crystal; space group; system; theory; remark; result
Pt(111) on CaTiO3(001) (orthorhombic perovskite structure); -; -; ML-r²SCAN+rVV10 with HSE06 band edges; -; electron barrier 0.8 eV
LaMn3Mg4O12; P21, #4; -; ML-r²SCAN+U; -; hole mass 8 m_e
Cd4Te3Se; Pmm2; interstitial Te, in the growth that favours it most; ML-r²SCAN+rVV10 with HSE06 band edges; further charges may be stable; formation energy with Fermi level in mid gap 1.6 eV
PdSi(101) contact on cubic SrZrO3(110), fit 3; -; -; ML-r²SCAN+rVV10 with HSE06 band edges; this method failed a lab check; electron barrier 1.3 eV
Cs18Br19; P-1, #2; -; ML-r²SCAN+rVV10; -; mean electron mass 2.1 electron masses
Rh(111) on ZnGa2O4(001) (spinel structure); -; -; ML-r²SCAN+rVV10 with HSE06 band edges; -; electron barrier 1.4 eV
CaLa2CoO6; P21/c, #14; -; ML-r²SCAN+U; -; hole mass 5 m_e
RbAu(110)/Bi2O2Se(112) interface; -; -; ML-r²SCAN+rVV10; this method failed a lab check; work of separation 0.7 J/m²